Output of a DFT surrogate for known or invented materials:

1. RhAlSi (P3212, trigonal): ML-r²SCAN heat of formation -0.73 eV/atom